Surrogate-model predictions for known or invented materials (not calculations):

ML-HSE06+SOC run on SiGe (Ge fraction 0.1875)/AlAsSb (Sb fraction 0.5) heterojunction (substrate: In0.75Al0.25As(001)) (remark: this method failed a lab check) finished: hole barrier from the first layer into the second = 0.34 eV